Surrogate-model predictions

Nd₂O₂Se(0001) on top of InGaO₃(0001); estimated r2SCAN+rVV10; ideal work of separation: 1.23 J m⁻²
V(100) on top of HgIn(10-14); estimated r2SCAN+rVV10; ideal work of separation: 2.7 J m⁻²
Cs(111) on top of cubic CuI(111)B; estimated r2SCAN+rVV10 (remark: this method failed a lab check: work of separation); ideal work of separation: 0.85 J m⁻²
MnBi(10-10) on top of Ti₃AlN(110); estimated r2SCAN+rVV10; ideal work of separation: 2.66 J m⁻²
trigonal Si₃N₄(10-10) on top of ScNiBi(110); estimated r2SCAN+rVV10; ideal work of separation: 2.64 J m⁻²
InTe(100) on top of In(110); estimated r2SCAN+rVV10; ideal work of separation: 0.72 J m⁻²
Pnma NiGe(001) on Fm-3m Co2MnGe(111); estimated r2SCAN+rVV10; ideal work of separation: 3.74 J m⁻²
WTe₂(001) on top of InI(010); estimated r2SCAN+rVV10 (remark: this method failed a lab check: work of separation); ideal work of separation: 0.28 J m⁻²
AuZn(100) on top of Mo₃B₂(100); estimated r2SCAN+rVV10; ideal work of separation: 3.92 J m⁻²
triclinic HfZrO₄(110) [baddeleyite (110)] on top of YPO₄(110); estimated r2SCAN+rVV10; ideal work of separation: 1.6 J m⁻²
AgIn₅Se₈(001) on top of LaAsTe(001); estimated r2SCAN+rVV10; ideal work of separation: 0.57 J m⁻²
HoRh(100) on top of Pd₇Se₂(001); estimated r2SCAN+rVV10; ideal work of separation: 3.62 J m⁻²
wurtzite-structured GaN(10−10)/Cd(0001) interface; estimated r2SCAN+rVV10 (remark: this method failed its lab check); ideal work of separation: 1 J m⁻²
RbTmS₂(10-11) on top of BaBr₂(101); estimated r2SCAN+rVV10; ideal work of separation: 0.58 J m⁻²
Pm-3m TaIr3(111) on I4/mcm Ir3Si(101); estimated r2SCAN+rVV10; ideal work of separation: 5.73 J m⁻²
Fm-3m KI(100) on P-3m1 SrZn2As2(0001); estimated r2SCAN+rVV10; ideal work of separation: 0.35 J m⁻²
Fm-3m Pt(110) on I4/mmm K2MgH4(001); estimated r2SCAN+rVV10 (remark: this method failed a lab check: work of separation); ideal work of separation: 2.01 J m⁻²
Sr₂ZnN₂(001) on top of Cu₃VS₄(100); estimated r2SCAN+rVV10; ideal work of separation: 1.39 J m⁻²
Pnma Ir3Si4(100) on Pm-3m LaMg(100); estimated r2SCAN+rVV10; ideal work of separation: 2.9 J m⁻²
TiSi₂(001) (Fddd) on top of Ni₃Ge(111); estimated r2SCAN+rVV10; ideal work of separation: 4.55 J m⁻²
NbSi₂(0001) on top of YNi₂(111); estimated r2SCAN+rVV10; ideal work of separation: 3.63 J m⁻²
I4/mmm In(110) on Fm-3m Ir(110); estimated r2SCAN+rVV10; ideal work of separation: 3.74 J m⁻²
Ir₃Ge₇(110) on top of PtCoO₂(01-12); estimated r2SCAN+rVV10; ideal work of separation: 1.9 J m⁻²
Mo₅Si₃(110) on top of Hf₃Te₂(001); estimated r2SCAN+rVV10; ideal work of separation: 0.97 J m⁻²
P63/mmc Mg(0001) on C2/m MgV2O6(001); estimated r2SCAN+rVV10 (remark: this method failed a lab check: work of separation); ideal work of separation: 1.2 J m⁻²
Co₂Al₉(001) on top of BaZrO₃(110); estimated r2SCAN+rVV10 (remark: this method failed a lab check: work of separation); ideal work of separation: 1.57 J m⁻²
Pm-3n Mo3Si(111) on Pbcn Mo2C(101); estimated r2SCAN+rVV10; ideal work of separation: 5.08 J m⁻²
NiGe(001) on top of Pd₃Te₂(010); estimated r2SCAN+rVV10; ideal work of separation: 2.01 J m⁻²
F-43m ScPdSb(110) on P63/mmc LiO(11-20); estimated r2SCAN+rVV10; ideal work of separation: 3.25 J m⁻²
Tc(0001) on top of HfB₂(0001); estimated r2SCAN+rVV10; ideal work of separation: 5.49 J m⁻²
R-3m KLaO2(10-14) on Cmce Bi2TeO6(010); estimated r2SCAN+rVV10; ideal work of separation: 1.32 J m⁻²
CaWO₄(101) on top of ZnCl₂(100); estimated r2SCAN+rVV10; ideal work of separation: 0.83 J m⁻²